Estimates, from a fitted model

# ML-estimated melting point [K]; ML-estimated Debye temperature [K]; ML-estimated rigidity modulus [GPa]; ML-estimated heat of formation [eV/atom]; ML-estimated highest phonon frequency [cm⁻¹]
Sm-In-Au compound Sm26In9Au8 (P4/mbm, tetragonal) 1343 181 25.1 -0.63 160
Ce-Pt compound CePt2 2130 223 62 -1.05 210
barium phosphide (Ba3P2) (C2/m, monoclinic) 1541 190 16.4 -1.18 240
AsSn2 645 220 28.2 -0.10 140
Zn-In compound ZnIn 472 166 11.2 -0.04 130
Gd2Sn2Se7 1256 203 23.9 -1.18 230
Li5V3S6 1533 400 35.4 -1.34 450
Gd-Pd compound GdPd5 1923 271 55 -0.50 240
Nd-Ga compound Nd2Ga 1292 211 23.9 -0.50 160
potassium gallium chloride (K3GaCl6) 777 198 7.7 -1.97 330
Co-Ni compound Co3Ni5 1683 463 85 -0.03 280
Co0.86Te0.4S0.6 1243 297 39.6 -0.38 390
Br13ClPbRb6Tb2 891 130 7.0 -1.93 200
Sr-Zn compound Sr3Zn5 921 222 16.8 -0.22 180
Na-Rh compound NaRh2 1404 307 49.2 0.01 270
Dy-Sc compound DySc 1591 224 26.7 -0.09 170
F 78.0 157 3.52 -0.22 1100
Mo4AlTe4Se4 1481 234 32.3 -0.60 390
Ce-Mg compound CeMg2 1048 244 19.3 -0.12 240
rubidium copper chloride (RbCu2Cl3) 534 163 8.3 -1.23 260
magnesium phosphide (MgP3) 1279 415 36.9 -0.43 480
Cu-Ir compound CuIr2 1839 361 123 0.06 230
Ce-Co-In compound Ce26Co8In9 945 165 20.2 -0.42 200
rubidium praseodymium bromide (Rb3PrBr6) 975 126 6.2 -2.12 170
TmKSiSe4 1245 186 14.1 -1.40 420
TeBr4 451 113 5.6 -0.39 230
Yb-Lu-Al-Cr compound YbLuAl8Cr4 1572 443 72 -0.29 390
Co-V compound Co2V 1523 463 87 -0.14 340
CoTe3Cl (Pmna, orthorhombic) 860 187 17.7 -0.33 270
Ca-Mn compound CaMn11 1428 397 61 -0.02 320
aluminum hafnium oxide (Al1.995Hf0.005O3) (C2/m, monoclinic) 2327 899 119 -3.46 850
Eu-Zn compound EuZn2 966 198 20.1 -0.34 170